Values estimated by a neural network for real and hypothetical materials:

Formula, Symmetry, System, Functional, Adsorption energy of O by HSE06+D4 [eV]
Ga1 La1 Si3, Pnma, (001) surface, an ML model of the study of adsorption in HSE06+D4 (starting from r2SCAN+rVV10's structures), -0.99